Rough figures, taken from calculations and perturbed at random

We ran approximate HSE06 hybrid DFT on the B-P pair (B_Si–P_Si) in beta-Si3N4 (space group P63/m) and found that its binding energy (positive if they attract) (B_Si(-1) + P_Si(-1) → B_Si–P_Si(-2)) is 0.37 eV.
When the W-vacancy pair (W_Hf–V_O) in m-HfO2 is calculated with approximate HSE06 hybrid DFT, the transition level above valence band (+3/+2) is 3.1 eV.
We ran approximate HSE06 hybrid DFT on the Cl-S pair (Cl_O–S_O) in beta-Ga2O3 (space group C2/m) and found that its transition level below conduction band (+3/+1) is 3.02 eV.
We ran approximate HSE06 hybrid DFT on the C-S pair (C_Ga–S_N) in GaN (gallium nitride) and found that its binding energy (positive if they attract) (Fermi level at the valence band's top) is 0.55 eV.
When the Ga-H pair (Ga_Al–H_i) in alpha-Al2O3 (space group R-3c) is calculated with approximate HSE06 hybrid DFT, the transition level above valence band (+1/-1) is 5.45 eV.
We ran approximate HSE06 hybrid DFT on the H-O pair (H_i–O_i) in alpha-quartz SiO2 (space group P3221) and found that its transition level below conduction band (0/-1) is 4.94 eV.
When O on N's site next to a vacancy of N in Si2N2O (space group Cmc21) is calculated with approximate HSE06 hybrid DFT (remark: v_N can rearrange into a lower defect), the binding energy (positive if they attract) (O_N(0) + v_N(-1) → O_N–v_N(-1)) is 1.92 eV.
We ran approximate HSE06 hybrid DFT on the Al-N pair (Al_Sc–N_O) in bixbyite Sc2O3 and found that its binding energy (positive if they attract) (Al_Sc(0) + N_O(0) → Al_Sc–N_O(0)) is 0.44 eV.
We ran approximate HSE06 hybrid DFT on the vacancy-O pair (V_Si–O_i) in 4H-SiC (remark: v_Si–O_i can rearrange into a lower defect; v_Si can rearrange into a lower defect) and found that its binding energy (positive if they attract) (Fermi level at the valence band's top) is 3.86 eV.
When vacancy-assisted diffusion of substitutional Ti on Be sites in wurtzite BeO (q = 0) is calculated with approximate r2SCAN meta-GGA, the migration barrier (within the (0 0 1) plane) is 2.13 eV.
When the H-H pair (H_i–H_i) in zircon-type ZrSiO4 is calculated with approximate HSE06 hybrid DFT, the transition level below conduction band (0/-2) is 1.19 eV.
We ran approximate HSE06 hybrid DFT on the Li-vacancy pair (Li_Zn–V_Zn) in InGaZnO4 (indium gallium zinc oxide) (space group P2/m) (an ordered alloy) (remark: the host may rearrange around Li_Zn–v_Zn(0); the host may rearrange around v_Zn(+1); a lower state of v_Zn(+1) may be missing) and found that its binding energy (positive if they attract) (Li_Zn(-1) + v_Zn(+1) → Li_Zn–v_Zn(0)) is 0.31 eV.
We ran approximate HSE06 hybrid DFT on Ag on Zn's site next to Na on Zn's site in wurtzite ZnO (space group P63mc) (remark: a level of Na_Zn may be missing) and found that its binding energy (positive if they attract) (Ag_Zn(-1) + Na_Zn(-1) → Ag_Zn–Na_Zn(-2)) is -0.22 eV.
When Be on C's site next to interstitial H in C (space group Fd-3m) is calculated with approximate HSE06 hybrid DFT, the binding energy (positive if they attract) (Be_C(-1) + H_i(0) → Be_C–H_i(-1)) is 4.13 eV.
When vacancy-assisted diffusion of substitutional S on O sites in bixbyite Y2O3 (q = 0) is calculated with approximate r2SCAN meta-GGA (remark: At the highest saddle the closed shell isn't the lowest electronic state), the migration barrier (in all three dimensions) is 2.59 eV.
When Al on Zr's site next to Y on Zr's site in HfZrO4 (space group Pc) (an ordered alloy) is calculated with approximate HSE06 hybrid DFT, the transition level above valence band (0/-2) is 1.2 eV.